amorphous Sc62Si26La12 oxide was studied in ML-r2SCAN meta-GGA (remark: a learned potential made the glass), where its formation energy equals -3.47 eV per atom.
The (10-11) surface of TiMoCrAl2C2 in R3m was studied in ML-r2SCAN meta-GGA, where its surface energy σ equals 1.99 J/m².